Machine-learning estimates, not calculations

{"compound": "sinoite (Si2N2O)", "system": "C–Zn complex (C_O–Zn_Si)", "method": "ML-estimated DFT-HSE06", "E_bind (C_O^× + Zn_Si′ -> (C_O-Zn_Si)′, isolated defects minus complex) [eV]": 1.44}
{"compound": "quartz (SiO2)", "space_group": "P3221", "system": "Ba–Ga complex (Ba_Si–Ga_Si)", "method": "surrogate DFT-HSE06", "E_bind (neutral pair from neutral constituents, isolated defects minus complex) [eV]": 1.96}
{"compound": "HfZrO4", "space_group": "Pc", "system": "Sr–O complex (Sr_Hf–O_i), atomically ordered alloy", "method": "ML-DFT-HSE06", "E_bind (Fermi level at the host's own trapped hole's level, isolated defects minus complex) [eV]": 0.72}
{"compound": "2H-MoS2", "space_group": "P63/mmc", "system": "C–Ni complex (C_S–Ni_Mo)", "method": "surrogate DFT-HSE06", "E_bind (n-type limit, EF = Ec, isolated defects minus complex) [eV]": -0.27}
{"compound": "Si-I", "system": "Bi–Fe complex (Bi_Si–Fe_i)", "method": "ML-predicted DFT-HSE06", "E_bind (Bi_Si^× + Fe_i^× -> (Bi_Si-Fe_i)^×, isolated defects minus complex) [eV]": 0.09}
{"compound": "m-HfO2", "system": "N–Re complex (N_O–Re_Hf)", "method": "ML-estimated DFT-HSE06", "E_bind (N_O′ + Re_Hf^× -> (N_O-Re_Hf)′, isolated defects minus complex) [eV]": 0.24}
{"compound": "wurtzite ZnO", "system": "Cu–Sb complex (Cu_Zn–Sb_Zn)", "method": "ML-DFT-HSE06", "E_bind (EF = Ev + Eg/2, isolated defects minus complex) [eV]": 0.19}
{"compound": "anatase (TiO2)", "system": "As–Lu complex (As_Ti–Lu_Ti)", "method": "surrogate DFT-HSE06", "E_bind (neutral pair from neutral constituents, isolated defects minus complex) [eV]": 2.83}
{"compound": "m-ZrO2", "system": "Be–Mo complex (Be_Zr–Mo_Zr)", "method": "ML-estimated DFT-HSE06", "E_bind (Be_Zr′′ + Mo_Zr^• -> (Be_Zr-Mo_Zr)′, isolated defects minus complex) [eV]": 0.7}
{"compound": "zinc-blende AlAs", "space_group": "F-43m", "system": "K on Al's site next to interstitial Li", "method": "ML-estimated DFT-HSE06", "E_bind (K_Al′ + Li_i^• -> (K_Al-Li_i)^×, isolated defects minus complex) [eV]": 0.78}
{"compound": "InGaZnO4", "space_group": "P2/m", "system": "Sc on Ga's site next to interstitial Cr, an ordered alloy", "method": "ML-DFT-HSE06", "E_bind (p-type limit, EF = Ev, isolated defects minus complex) [eV]": 0.04}
{"compound": "cubic In2O3", "system": "C–Mn complex (C_O–Mn_i)", "method": "surrogate DFT-HSE06", "E_bind (C_O^•••• + Mn_i^• -> (C_O-Mn_i)^•••••, isolated defects minus complex) [eV]": -0.81}